Sb3IO3.9S0.1 is characterized by a room-temperature ML-estimated E_g of 2.56 eV.